Machine-learning estimates, not calculations

zinc-blende AlAs (F-43m), Na on Al's site next to interstitial Mn by ML-predicted HSE06 → binding energy (positive if they attract) (Na_Al(-2) + Mn_i(+1) → Na_Al–Mn_i(-1)) 1.19 eV
monoclinic HfO2, nearest-neighbour pair of the Li_i defect and one As atom in place of a host O atom by surrogate HSE06 → binding energy, neutral complex from neutral partners 3.57 eV
alpha-Al2O3, Zr occupying one Al site paired with substitutional Fe on the Al site at nearest-neighbour distance by ML-HSE06 (remark: shallow levels aren't counted) → energy of the 0/-1 transition below the conduction band bottom 1.79 eV
4H-SiC, substitutional N on the Si site as a nearest neighbour of Sc on the Si sublattice by ML-HSE06 (remark: shallow levels aren't counted) → +1/0 level relative to the VBM 0.26 eV
bulk 2H-MoS2, Ga on Mo's site next to Ti on Mo's site by ML-HSE06 → energy released by the reaction Ga_Mo(0) + Ti_Mo(0) → Ga_Mo–Ti_Mo(0) 0.27 eV
zinc-blende ZnS (F-43m), nearest-neighbor pair of the Zn vacancy and a Cu_Zn substitution by ML-estimated HSE06 → binding energy (positive if they attract) (Cu_Zn(-1) + v_Zn(0) → Cu_Zn–v_Zn(-1)) 0.4 eV
monoclinic ZrO2, As on O's site next to F on O's site by ML-HSE06 → binding energy of the neutral pair 3.18 eV
SnO2, Br(i), q = -1, rutile by estimated r2SCAN → migration enthalpy 0.49 eV